# Approximate values from a learned model for real and hypothetical materials

Within ML-r2SCAN meta-GGA, ThNp3O8 [Pm-3m] (at 300 K) is found to have a lattice thermal conductivity κ$_l$ in the absence of isotopic disorder of 8.1 W m⁻¹ K⁻¹.
Ba6ZnRu2O12 [C2/m] (at 300 K) was studied in ML-r2SCAN meta-GGA, where its lattice thermal conductivity κ$_l$ in the absence of isotopic disorder equals 3.5 W m⁻¹ K⁻¹.
C19H13N3 [P-1] (at 300 K) was studied in ML-r2SCAN+rVV10, where its lattice thermal conductivity κ$_l$ in the absence of isotopic disorder equals 1.96 W m⁻¹ K⁻¹.
Ba2YbNbO6 [P21/c] (at 300 K) was studied in ML-r2SCAN meta-GGA, where its lattice thermal conductivity κ$_l$ in the absence of isotopic disorder equals 2.15 W m⁻¹ K⁻¹.
Within ML-r2SCAN meta-GGA, trigonal Ca$_{18}$O$_{19}$ [#164] (temperature: 300) is found to have an isotropic average of the lattice thermal conductivity tensor at 300 K without isotopic disorder (phonon Boltzmann equation, r2SCAN meta-GGA) of 9.0 W m⁻¹ K⁻¹.
orthorhombic Sc$_3$BrCl$_2$O$_3$ [#69] (temperature: 300) was studied in ML-r2SCAN+rVV10, where its isotropic average of the lattice thermal conductivity tensor at 300 K without isotopic disorder (phonon Boltzmann equation, r2SCAN meta-GGA) equals 4.9 W m⁻¹ K⁻¹.
Within ML-r2SCAN+rVV10, C2H4O2SeS [Pc] (temperature: 300) is found to have an isotropic average of the lattice thermal conductivity tensor at 300 K without isotopic disorder (phonon Boltzmann equation, r2SCAN meta-GGA) of 1.33 W m⁻¹ K⁻¹.
monoclinic TaAsO$_4$ [#12] (at 300 kelvin) was studied in ML-r2SCAN+rVV10, where its lattice thermal conductivity κ$_l$ in the absence of isotopic disorder equals 4.7 W m⁻¹ K⁻¹.
tetragonal GaZn$_2$AgO$_4$ [#121] was studied in ML-r2SCAN+rVV10, where its isotropic average of the lattice thermal conductivity tensor at 300 K without isotopic disorder (phonon Boltzmann equation, r2SCAN meta-GGA) equals 3.5 W m⁻¹ K⁻¹.
Cs3B6H12Te4Br [P63mc] (at 300 K) was studied in ML-r2SCAN meta-GGA, where its lattice thermal conductivity κ$_l$ in the absence of isotopic disorder equals 0.54 W m⁻¹ K⁻¹.
Within ML-r2SCAN meta-GGA, InRh3O6 [Pnma] is found to have an isotropic average of the lattice thermal conductivity tensor at 300 K without isotopic disorder (phonon Boltzmann equation, r2SCAN meta-GGA) of 9.2 W m⁻¹ K⁻¹.
hexagonal CuY$_3$GeS$_7$ [#173] (at 300 kelvin) was studied in ML-r2SCAN meta-GGA, where its lattice thermal conductivity κ$_l$ in the absence of isotopic disorder equals 2.05 W m⁻¹ K⁻¹.
Within ML-r2SCAN meta-GGA, Y4Ti3S12 [Pc] (at 300 K) is found to have a lattice thermal conductivity κ$_l$ in the absence of isotopic disorder of 0.98 W m⁻¹ K⁻¹.
Within ML-r2SCAN+rVV10, Sr3AsCl3 [Pm-3m] (at 300 K) is found to have a lattice thermal conductivity κ$_l$ in the absence of isotopic disorder of 2.72 W m⁻¹ K⁻¹.
rhombohedral Ti$_3$Sm$_4$O$_{12}$ [#148] (at 300 kelvin) was studied in ML-r2SCAN meta-GGA, where its lattice thermal conductivity κ$_l$ in the absence of isotopic disorder equals 2.16 W m⁻¹ K⁻¹.
orthorhombic CdBa$_3$O$_4$ [#65] was studied in ML-r2SCAN+rVV10, where its isotropic average of the lattice thermal conductivity tensor at 300 K without isotopic disorder (phonon Boltzmann equation, r2SCAN meta-GGA) equals 1.59 W m⁻¹ K⁻¹.
orthorhombic SnSrSe$_3$ [#62] (at 300 kelvin) was studied in ML-r2SCAN+rVV10, where its lattice thermal conductivity κ$_l$ in the absence of isotopic disorder equals 1.78 W m⁻¹ K⁻¹.
Within ML-r2SCAN meta-GGA, K2Ti2O5 [C2/m] (temperature: 300) is found to have an isotropic average of the lattice thermal conductivity tensor at 300 K without isotopic disorder (phonon Boltzmann equation, r2SCAN meta-GGA) of 2.55 W m⁻¹ K⁻¹.
triclinic GaZnON [#2] (temperature: 300) was studied in ML-r2SCAN meta-GGA, where its isotropic average of the lattice thermal conductivity tensor at 300 K without isotopic disorder (phonon Boltzmann equation, r2SCAN meta-GGA) equals 29.8 W m⁻¹ K⁻¹.
Within ML-r2SCAN+rVV10, trigonal ordered Ba$_{0.5}$Sr$_{0.5}$AgP [#164] (at 300 kelvin) is found to have a lattice thermal conductivity κ$_l$ in the absence of isotopic disorder of 3.7 W m⁻¹ K⁻¹.
Within ML-r2SCAN+rVV10, trigonal CuLaSi$_3$SeS$_7$ [#165] is found to have an isotropic average of the lattice thermal conductivity tensor at 300 K without isotopic disorder (phonon Boltzmann equation, r2SCAN meta-GGA) of 1.81 W m⁻¹ K⁻¹.
Within ML-r2SCAN meta-GGA, orthorhombic ordered Mg$_{0.75}$Cd$_{0.25}$S [#31] (temperature: 300) is found to have an isotropic average of the lattice thermal conductivity tensor at 300 K without isotopic disorder (phonon Boltzmann equation, r2SCAN meta-GGA) of 9.6 W m⁻¹ K⁻¹.
Within ML-r2SCAN meta-GGA, monoclinic zirconium selenite [#14] (at 300 kelvin) is found to have a lattice thermal conductivity κ$_l$ in the absence of isotopic disorder of 1.08 W m⁻¹ K⁻¹.
Ca9FeCo3As2O18 [I4/m] (at 300 K) was studied in ML-r2SCAN+U, where its lattice thermal conductivity κ$_l$ in the absence of isotopic disorder equals 3.8 W m⁻¹ K⁻¹.
ZnMoN2 [P63mc] was studied in ML-r2SCAN+rVV10, where its isotropic average of the lattice thermal conductivity tensor at 300 K without isotopic disorder (phonon Boltzmann equation, r2SCAN meta-GGA) equals 24.5 W m⁻¹ K⁻¹.
Within ML-r2SCAN+rVV10, tetragonal WLi$_2$Se$_4$ [#82] (at 300 kelvin) is found to have a lattice thermal conductivity κ$_l$ in the absence of isotopic disorder of 1.98 W m⁻¹ K⁻¹.
Within ML-r2SCAN meta-GGA, monoclinic CeNa$_2$S$_3$ [#12] (at 300 kelvin) is found to have a lattice thermal conductivity κ$_l$ in the absence of isotopic disorder of 2.01 W m⁻¹ K⁻¹.
orthorhombic GePbO$_4$ [#65] (at 300 kelvin) was studied in ML-r2SCAN meta-GGA, where its lattice thermal conductivity κ$_l$ in the absence of isotopic disorder equals 15.1 W m⁻¹ K⁻¹.
monoclinic ordered Na$_{0.5}$Li$_{0.5}$GaSi$_2$O$_6$ [#5] was studied in ML-r2SCAN meta-GGA, where its isotropic average of the lattice thermal conductivity tensor at 300 K without isotopic disorder (phonon Boltzmann equation, r2SCAN meta-GGA) equals 4.7 W m⁻¹ K⁻¹.
rhombohedral ReMo$_2$Ba$_4$O$_{12}$ [#166] (at 300 kelvin) was studied in ML-r2SCAN+U, where its lattice thermal conductivity κ$_l$ in the absence of isotopic disorder equals 2.91 W m⁻¹ K⁻¹.
Within ML-r2SCAN meta-GGA, tetragonal Bi$_5$AuSr$_8$ [#82] (at 300 kelvin) is found to have a lattice thermal conductivity κ$_l$ in the absence of isotopic disorder of 0.76 W m⁻¹ K⁻¹.
Within ML-r2SCAN meta-GGA, rhombohedral ScRbPo$_2$ [#166] is found to have an isotropic average of the lattice thermal conductivity tensor at 300 K without isotopic disorder (phonon Boltzmann equation, r2SCAN meta-GGA) of 2.01 W m⁻¹ K⁻¹.